Q: What does ML-r²SCAN+rVV10 give for amorphous Nb69B22Zr9 oxide (remark: a learned potential made the glass)?
A: The formation energy is -2.8 eV/atom.

Q: What does ML-r²SCAN+rVV10 give for melt-quenched amorphous TaWOx (Ta:W = 57:43) (remark: a learned potential made the glass)?
A: The formation energy is -2.6 eV/atom.

Q: What does ML-r²SCAN+rVV10 give for amorphous Si46Y27Mg16Al11 oxynitride with 20% N (remark: a learned potential made the glass)?
A: The formation energy is -2.9 eV/atom.

Q: What does ML-r²SCAN+rVV10 give for melt-quenched amorphous TiScOx (Ti:Sc = 63:37) (remark: a learned potential made the glass)?
A: The formation energy is -3.5 eV/atom.

Q: What does ML-r²SCAN+rVV10 give for melt-quenched amorphous Ge–Sb–Te–Se (12 at.% Ge, 33 at.% Sb, 20 at.% Te and 35 at.% Se) (remark: a learned potential made the glass)?
A: The formation energy is -0.1 eV/atom.

Q: What does ML-r²SCAN+rVV10 give for amorphous Ge32Ga30Se38 (remark: a learned potential made the glass)?
A: The formation energy is -0.3 eV/atom.

Task: estimate the ML-r²SCAN+rVV10 result for melt-quenched amorphous MgBiOx (Mg:Bi = 91:9) (remark: a learned potential made the glass).
Answer: formation energy -2.6 eV/atom

Q: What does ML-r²SCAN+rVV10 give for melt-quenched amorphous Sn–Sb–Te (19 at.% Sn, 47 at.% Sb and 34 at.% Te) (remark: a learned potential made the glass)?
A: The formation energy is 0.0 eV/atom.

Task: estimate the ML-r²SCAN+rVV10 result for amorphous Si60La28Al12 oxynitride with 37% N (remark: a learned potential made the glass).
Answer: formation energy -2.5 eV/atom

Task: estimate the ML-r²SCAN+rVV10 result for melt-quenched amorphous BaSiOx (Ba:Si = 81:19) (remark: a learned potential made the glass).
Answer: formation energy -3.0 eV/atom

Task: estimate the ML-r²SCAN+rVV10 result for amorphous Hf46La34Si10Zr10 oxide (remark: a learned potential made the glass).
Answer: formation energy -3.7 eV/atom

Q: What does ML-r²SCAN give for melt-quenched amorphous Cu–Si (46 at.% Cu and 54 at.% Si) (remark: a learned potential made the glass)?
A: The formation energy is 0.2 eV/atom.